Machine-learning estimates, not calculations

Calculations on the chlorine-tantalum pair (Cl_O–Ta_Zn) in B4 zinc monoxide with ML-estimated HSE06 yield a pair binding energy (neutral defects, isolated defects minus complex) of -0.73 eV.
Calculations on the boron-gallium pair (B_Ge–Ga_Ge) in zinc-blende Si0.5Ge0.5 (an ordered alloy) with surrogate HSE06 yield a pair binding energy (Fermi level at the valence band maximum, isolated defects minus complex) of -0.29 eV.
Calculations on the arsenic-barium pair (As_Hf–Ba_Hf) in zircon-type hafnium(IV) silicate with ML-HSE06 yield a pair binding energy (As_Hf^{+} + Ba_Hf^{0} → (As_Hf–Ba_Hf)^{+}, isolated defects minus complex) of 0.92 eV.
Calculations on the zinc-vacancy pair (Zn_Zr–V_O) in ordered Hf0.5Zr0.5O2 (space group Pc, no. 7) (an ordered alloy) with ML-estimated HSE06 yield a pair binding energy (neutral defects, isolated defects minus complex) of 7.07 eV.
With estimated HSE06, we obtain for Cd on Si's site next to P on Si's site in beta-Si3N4 (space group P63/m) a pair binding energy (Fermi level in the middle of the gap, isolated defects minus complex) of 1.54 eV.
Calculations on the arsenic-iron pair (As_W–Fe_i) in tungstenite (tungsten(IV) sulfide) (space group P6_3/mmc, no. 194) with ML-estimated HSE06 yield a pair binding energy (As_W^{-} + Fe_i^{2+} → (As_W–Fe_i)^{+}, isolated defects minus complex) of 1.34 eV.
Calculations on the lanthanum-nickel pair (La_Hf–Ni_i) in m-hafnium(IV) oxide with ML-HSE06 yield a pair binding energy (neutral defects, isolated defects minus complex) of 3.11 eV.
Calculations on the chlorine-antimony pair (Cl_O–Sb_Ti) in tetragonal strontium titanium trioxide with ML-predicted HSE06 yield a pair binding energy (Cl_O^{+} + Sb_Ti^{0} → (Cl_O–Sb_Ti)^{+}, isolated defects minus complex) of -0.17 eV.
With ML-HSE06, we obtain for the fluorine-lithium pair (F_O–Li_i) in alpha-quartz silicon(IV) oxide (space group P3_221, no. 154) a pair binding energy (F_O^{-} + Li_i^{-} → (F_O–Li_i)^{2-}, isolated defects minus complex) of -0.03 eV.
Calculations on the boron-nitrogen pair (B_Si–N_Si) in 4H-carborundum with ML-predicted HSE06 yield a pair binding energy (Fermi level at the valence band maximum, isolated defects minus complex) of 0.43 eV.
Calculations on the phosphorus-titanium pair (P_Ga–Ti_Ga) in beta-gallium sesquioxide (space group C2/m, no. 12) with ML-predicted HSE06 yield a pair binding energy (neutral defects, isolated defects minus complex) of 0.11 eV.
Calculations on the scandium-tantalum pair (Sc_Ga–Ta_Ga) in alpha-gallium mononitride with surrogate HSE06 yield a pair binding energy (Sc_Ga^{0} + Ta_Ga^{+} → (Sc_Ga–Ta_Ga)^{+}, isolated defects minus complex) of 0.27 eV.